Estimated by a model fitted to DFT

Q: What does estimated hybrid DFT (HSE06) give for a vacancy of O next to interstitial Li in HfZrO4 (Pc) (an ordered alloy) (remark: shallow levels aren't counted)?
A: The transition level above valence band (+3/+1) is 3.48 eV.

Task: estimate the ML-DFT (r2SCAN) result for Br migration by the vacancy mechanism in TaC (Fm-3m) (rock-salt, on C's site, paired with a vacancy of C).
Answer: migration barrier 3.66 eV

Q: What does estimated hybrid DFT (HSE06) give for F on O's site next to interstitial vanadium (V, which isn't a vacancy) in monoclinic HfO2 (P21/c) (remark: shallow levels aren't counted)?
A: The transition level above valence band (+3/+2) is 3.01 eV.

Task: estimate the ML-DFT (r2SCAN) result for iron hopping between interstitial positions in CSi (P6₃mc) (4H, 3+ charge state).
Answer: migration barrier 2.81 eV